Estimates, from a fitted model

For each compound: ML-estimated bulk modulus [GPa]; ML-estimated shear modulus [GPa]
Al₁.₈₄B₀.₁₆O₃ = 180 90
CsTa3S2O12 = 60 39.9
Sr3Ge2O7 = 89 42.6
Ba9Ga2O12 = 81 34.5
TeCl₂ = 14.9 8.3
WDy3Se8 = 63 27.9
Ca₃Nb₂Fe₄ = 77 32.9
Zn0.7Mn0.3Se = 59 22.4